These calculated values have been blurred a little, so none is exact.

The approximate r2SCAN (VASP, relaxed) prediction for the ΔΦBn of As_Si at the a-Ti0.50(Si,Ge)0.50/Si0.5Ge0.5 contact (sample 2, plane 5, site 1, neighbours: 2 Ge, 2 Si) is about -0.68 eV.
The approximate DFT-HSE06 E(impurity at interface) − E(impurity in bulk Ge) for the GaAs/Ge(001) heterojunction with Tl replacing an interfacial Ge atom (1.55×10¹⁴ atoms/cm²) is -0.62 eV.
System: PtSTe on In2Se3-oct (remark: unreliable, as it has next to no gap); functional: approximate r2SCAN+rVV10 with HSE06 band edges; CBM of PtSTe relative to In2Se3-oct: about 1.06 eV.
The approximate DFT-r2SCAN number for the maximum E_saddle among steps that move the dopant of diffusion of In-site Be via In vacancies in zinc blende InP (F-43m, q=-4) (remark: The guest and the vacancy have formal charges of one sign, so they may repel, and be kept together only by the definition) is about 2.35 eV.
Note that the approximate DFT-HSE06 ΔEm ([0 0 1] direction) for Fe migration by the interstitial mechanism in HfSiO4 (I41/amd, zircon-type, charge +3, unpaired electrons: 5) is about 1.0 eV.
For a system consisting of the largely disordered Ta3Ba/a-HfO2 interface (remark: a learned potential made the glass), the approximate DFT-r2SCAN unrelaxed work of adhesion is 3.24 J/m2.
Approximate HSE06 + spin-orbit coupling predicts the ΔΦBn for Ga_Si at the a-Ti0.50Si0.50/Si contact (plane 5, site 2, 4 Si neighbours, sample 1) to be about 0.84 eV.
This section concerns the a-Ti0.50(Si,Ge)0.50/Si0.5Ge0.5 junction with Si replaced by Se at site 1 of the amorphous layer (neighbors: 4 Ti + 3 Si, sample 4), whose ΔE_seg (bulk reference) in approximate r2SCAN (VASP, relaxed, force limit: 0.015) is -2.2 eV.
What does approximate DFT-HSE06 give for the binding energy (positive = bound) for (Mn_Ga-V_Ga)^{-2} formed from Mn_Ga^{-1} + V_Ga^{-1} of the (V_Ga + Mn_Ga) complex in wurtzite GaN (P6_3mc)? about 0.36 eV.
Q: What is the approximate DFT-HSE06 binding energy (positive = bound) for EF at the VBM for N on O's site next to interstitial H in θ-Al2O3 (C2/m)? A: -0.90 eV.
Applied to a film of NbC(100) on MgCN2(01-12) (remark: this method failed a lab check: a barrier's change between two metals on one substrate), approximate r2SCAN+rVV10 with HSE06 band edges gives the barrier height ΦBp as about 3.6 eV.
The approximate DFT-HSE06 number for the binding energy (positive = bound) for (C_Ga-C_Ga)^{+1} formed from C_Ga^{+1} + C_Ga^{+1} + e⁻ of the (C_Ga + C_Ga) complex in wurtzite GaN (P6_3mc) is about 1.42 eV.
